β-AlIn0.25Ga0.75O3/β-In0.5Ga1.5O3 heterostructure, (010) orientation, at the in-plane lattice constant of β-AlGaO3 | an ML model of a dielectric-dependent hybrid with spin–orbit coupling (remark: this method failed a lab check) | CBM of the second layer relative to the first layer -1.2 eV
SrTiO3/NaNbO3 heterostructure, (001) orientation, at the in-plane lattice constant of K0.5Ag0.5Ta0.75Sb0.25O3 | an ML model of a dielectric-dependent hybrid with spin–orbit coupling (remark: this method failed a lab check) | CBM of the second layer relative to the first layer -0.4 eV
PbHf0.5Ge0.5O3/K0.5Na0.5TaO3 heterostructure, (001) orientation, at the in-plane lattice constant of SrZrO3 | an ML model of a dielectric-dependent hybrid with spin–orbit coupling (remark: this method failed a lab check) | CBM of the second layer relative to the first layer -0.3 eV
La0.5Bi0.5ScO3/LaSc0.75In0.25O3 on AgTaO3(001) | an ML model of a dielectric-dependent hybrid with spin–orbit coupling (remark: this method failed a lab check) | CBM of the second layer relative to the first layer 1.9 eV
β-Al0.75In0.25GaO3/β-Al0.75Ga1.25O3 heterostructure, (010) orientation, at the in-plane lattice constant of β-In0.25Ga1.75O3 | an ML model of a dielectric-dependent hybrid with spin–orbit coupling (remark: this method failed a lab check) | CBM of the second layer relative to the first layer 0.2 eV
KTaO3/La0.5Y0.5ScO3 heterostructure, (001) orientation, at the in-plane lattice constant of K0.5Ag0.5TaO3 | an ML model of a dielectric-dependent hybrid with spin–orbit coupling (remark: this method failed a lab check) | CBM of the second layer relative to the first layer 2.7 eV
SrSn0.5Ti0.5O3/BaSn0.25Ti0.75O3 on LaSc0.75In0.25O3(001) | an ML model of a dielectric-dependent hybrid with spin–orbit coupling (remark: this method failed a lab check) | CBM of the second layer relative to the first layer -1.3 eV
SrSnO3/SrZrO3 on BaSnO3(001) | an ML model of a dielectric-dependent hybrid with spin–orbit coupling (remark: this method failed a lab check) | CBM of the second layer relative to the first layer 2.0 eV